Approximate values: calculated results with some random noise added.

Result for a substitutional antimony impurity at the amorphous-Co0.50Si0.50-on-Si contact (sample 2, atomic plane 2, Si site 4, first shell of 1 Co and 4 Si), approximate HSE06 + SOC level, ΔΦ_Bn: -0.4 eV.
Property: energy at the top of the highest solute-atom jump; system: In migration by the vacancy mechanism in BN (F-43m, zinc-blende, on B's site, paired with a vacancy of B, charge -3); approximate HSE06 hybrid DFT value: 0.03 eV.
The approximate HSE06 hybrid DFT data give the binding energy of the complex (neutral defects, energy released on pairing) for the Zn–Mn complex (Zn_{Ga}–Mn_{Ga}) in wurtzite GaN (P6_3mc, no. 186) as 1.35 eV.
Density functional theory with approximate r2SCAN meta-GGA puts the partition energy in Si0.5Ge0.5 relative to Si for Be_Ge or Be_Si at the Si0.5Ge0.5/Si(110) interface (1.19 x 10^14 cm^-2) (remark: the alloy is an ordered stand-in) at -0.63 eV.
The E(solute at interface) − E(solute in bulk Si0.5Ge0.5) obtained with approximate HSE06 hybrid DFT for Ga in place of Ge or Si at the interface of Si0.5Ge0.5 on Si(111) (1.95×10¹⁴ per cm²) (remark: the alloy is an ordered stand-in) is about 0.09 eV.
When the Ta–La complex (Ta_{Hf}–La_{Hf}) in ordered Hf0.5Zr0.5O2 (Pc, no. 7, compositionally ordered alloy) (remark: some electrons of La_Hf–Ta_Hf(-3) may be the host's own; some electrons of La_Hf–Ta_Hf(-4) may be the host's own) is treated with approximate r2SCAN meta-GGA, the charge-state transition level (4-/3-) referenced to the VBM is 4.34 eV.
The approximate r2SCAN meta-GGA shift in band alignment of In0.25Ga0.75N with respect to GaN for As in place of N at the interface of In0.25Ga0.75N on GaN(0001) (2.85×10¹⁴ per cm²) is about -0.13 eV.
For the E_v(first layer) - E_v(second layer) of CdS1−xTex (x = 0.625)/CdSe1−xTex (x = 0.9375) grown on CdSe0.625Te0.375(001), approximate HSE06 + SOC yields about -0.48 eV.
The table lists the approximate r2SCAN meta-GGA E(d = 4.01 Å) − E(nearest pair) for q = +1 (lowest found) for the S–Ga complex (S_{Ge}–Ga_{Ge}) in diamond-cubic Ge as about 0.61 eV.
System: the vacancy–vacancy complex (Va_{O}–Va_{In}) in bixbyite In2O3 (Ia-3, no. 206); functional: approximate HSE06 hybrid DFT; binding energy of the complex (n-type limit, E_F = E_c, energy released on pairing): 2.97 eV.
The predicted energy at the top of the highest solute-atom jump for Li migration by the vacancy mechanism in ZnS (F-43m, zinc-blende, on Zn's site, paired with a vacancy of Zn, charge -3) (remark: The guest and the vacancy have formal charges of one sign, so they may repel, and be kept together only by the definition), using approximate r2SCAN meta-GGA, is about 0.7 eV.
Question: For Cr migration by the vacancy mechanism in ZrN (Fm-3m, rock-salt, on Zr's site, paired with a vacancy of Zr) (remark: The lowest form has the vacancy as far from the guest as the definition allows, so they may repel, and be kept together only by the definition), what is the energy at the top of the highest solute-atom jump in approximate r2SCAN meta-GGA? Answer: about 1.85 eV.
